Output of a DFT surrogate for known or invented materials

ML-RPBE run on Ca₂Sn₄O₉ [P3̄c1], (123̄2) slab finished: RPBE E_ad(CO) = -0.35 eV